These calculated values have been blurred a little, so none is exact

According to approximate HSE06, a complex of C on the Si site and Sb at a Si site in silicon has a binding energy associated with C_Si(0) + Sb_Si(+1) → C_Si–Sb_Si(+1) of -0.12 eV.

According to approximate HSE06, the 1NN complex of N substituting for O with the O monovacancy in bixbyite Sc2O3 has a reaction energy gain for N_O(-1) + v_O(+1) → N_O–v_O(0) of 0.41 eV.

According to approximate HSE06, silicon substituting for hafnium next to interstitial nitrogen in monoclinic HfO2 (P21/c) (remark: N_i can rearrange into a lower defect) has a complex binding energy for total charge +3 of 2.73 eV.

According to approximate HSE06, B on Al's site next to interstitial N in wurtzite AlN has a binding energy (positive if they attract) (B_Al(+1) + N_i(+1) → B_Al–N_i(+2)) of 1.85 eV.

According to approximate HSE06, the B_C-Mg_Si complex in 4H-SiC (remark: B_C–Mg_Si can rearrange into a lower defect) has a binding energy (Fermi level at mid-gap) of 0.21 eV.

According to approximate HSE06, a single F interstitial in the first coordination shell of the In-on-Ga substitution in α-GaN (remark: In_Ga–F_i can rearrange into a lower defect; F_i can rearrange into a lower defect) has a binding energy (positive if they attract) (between neutral defects) of -0.04 eV.

At the approximate HSE06 level, the Si_Hf-Si_Hf pair in Hf0.5Zr0.5O2 in hafnia's polar orthorhombic form, with Hf and Zr in alternate (001) planes (remark: some electrons of Si_Hf–Si_Hf(-2) may be the host's own) shows a binding energy associated with Si_Hf(-1) + Si_Hf(-1) → Si_Hf–Si_Hf(-2) of 1.17 eV.

At the approximate HSE06 level, Mg on Al's site next to a vacancy of Al in α-Al2O3 (R-3c) (remark: Mg_Al–v_Al(0) can rearrange into a lower defect; Mg_Al–v_Al can rearrange into a lower defect; the host may rearrange around v_Al(+1); v_Al can rearrange into a lower defect) shows a defect-pair binding energy for Mg_Al(-1) + v_Al(+1) → Mg_Al–v_Al(0) of 0.75 eV.

According to approximate HSE06, Zn at a Ga site beside Ge on the Ga site in β-Ga2O3 (C2/m) has a fixed-charge binding energy for Ge_Ga(+1) + Zn_Ga(+1) → Ge_Ga–Zn_Ga(+2) of -0.37 eV.

According to approximate HSE06, a complex of a C_Si substitution and a S atom occupying an O site in α-quartz SiO2 (P3221) (remark: C_Si–S_O can rearrange into a lower defect) has a binding energy at E_F = mid-gap of 1.11 eV.

At the approximate HSE06 level, O on the P sublattice with a single P vacancy as its nearest neighbour in zinc-blende GaP (remark: O_P–v_P(-2) can rearrange into a lower defect; O_P–v_P can rearrange into a lower defect; v_P can rearrange into a lower defect) shows a binding energy associated with O_P(-1) + v_P(-1) → O_P–v_P(-2) of 0.84 eV.

According to approximate HSE06, phosphorus on the silicon site beside gallium replacing a silicon atom in SiGe, ordered as zinc blende (the real alloy is random) (remark: Ga_Si–P_Si(0) can rearrange into a lower defect; P_Si(+1) can rearrange into a lower defect) has a binding energy for Ga_Si(-1) + P_Si(+1) → Ga_Si–P_Si(0) of 0.28 eV.

At the approximate HSE06 level, interstitial H and the Ga-on-Ge substitution on neighbouring sites in germanium shows a pair binding energy for a Fermi level at the valence band's top of 0.97 eV.